Predictions of a model fitted to DFT for known or invented materials (not simulated directly)

ML-r2SCAN meta-GGA gives Na2CoSnSe4 (I-42m, no. 121) (at 300 K) an isotopically pure lattice thermal conductivity of 1.15 W/(m K).
ML-r2SCAN+rVV10 predicts that the (10-11) face of Sr2IrGe (R3m, no. 160) has a work function of 2.76 eV.